Estimates from a network trained on simulations for known or invented materials (not simulated directly)

With ML-r2SCAN+rVV10, we obtain for RuPt2 [Ibam] a shear modulus μ of 116 GPa.
Calculations on CaMg2BeSe4 [I4/mmm] (300 K) with ML-r2SCAN yield a lattice thermal conductivity κl in the absence of isotopic disorder of 2.79 W m-1 K-1.